tetragonal Fe4Co3Zn (space group P4/mmm)
functional: ML-DFT-r2SCAN
cohesive energy with spin-orbit coupling: 4.33 eV/atom